A machine-learned model estimated all of the following values to approximate the stated functional; they are not calculations or measurements. Some random noise has been added.

ML-predicted HSE06 hybrid DFT | the tungsten–vacancy complex (W$_{Si}$–V$_{Si}$) in zincblende SiGe (ordered alloy) | complex binding energy for neutral defects (positive means attraction) | 2.5 eV
ML-predicted HSE06 hybrid DFT predicts the E_b for neutral defects (energy cost of separating the pair) for the Zr–Sr complex (Zr_Ge–Sr_Si) in zinc blende Si0.5Ge0.5 (No. 216, chemically ordered alloy) to be about 2.5 eV.
For a complex of silicon-site gold and germanium-site strontium (Au_Si–Sr_Ge) in zinc-blende Si0.5Ge0.5 (F-43m, #216, an ordered alloy), we find the ML-predicted HSE06 hybrid DFT binding energy (positive if they attract) (between neutral defects) to be 2.1 eV.
With exchange and correlation described by ML-predicted HSE06 hybrid DFT, the total binding energy (neutral cluster relative to all its separate neutral parts, positive if bound) for the vacancy-dopant cluster GaSn2V in diamond-cubic Ge is 2.12 eV.
[ML-predicted HSE06 hybrid DFT] The binding energy E_b (neutral pair from neutral constituents, positive if bound) for a complex of a palladium interstitial defect and a vanadium interstitial defect in germanium is 1.2 eV.
The ML-predicted HSE06 hybrid DFT result for the interstitial-to-cluster binding energy of the defect in Ge (germanium) made by adding interstitial silver to a single Zn4V defect (remark: all defects neutral) is about 3.18 eV.
With the ML-predicted HSE06 hybrid DFT functional, the E$_{bind}$ (positive if bound) for neutral pair from neutral constituents for the C$_\text{i}$–Au$_\text{Ge}$ pair in zinc-blende Si$_{0.5}$Ge$_{0.5}$ (ordered arrangement of the alloy atoms) works out to 1.1 eV.
Applied to a pair made of the Na interstitial and an In substitutional (Na_i–In_Ge) in α-Ge, ML-predicted HSE06 hybrid DFT gives the complex binding energy (> 0 is attractive) for neutral defects as about 1.73 eV.
The entry for the defect in α-Ge made by adding interstitial gold to a vacancy with three Si on neighbouring lattice sites (remark: all defects neutral) records the ML-predicted HSE06 hybrid DFT stepwise interstitial binding energy as 5.37 eV.
Here the binding energy (positive if they attract) (between neutral defects) for substitutional boron complexed with an interstitial vanadium atom in Si (silicon) is given by ML-predicted HSE06 hybrid DFT as 1.7 eV.
